ML-r2SCAN gives melt-quenched amorphous B-La-Ti-O (cation ratio B:La:Ti = 54:38:8) (remark: a learned potential made the glass) a static dielectric constant of 13.5.
ML-r2SCAN gives melt-quenched amorphous La-Si-Ti-Al-O (cation ratio La:Si:Ti:Al = 74:13:7:6) (remark: a learned potential made the glass) a static dielectric constant of 22.0.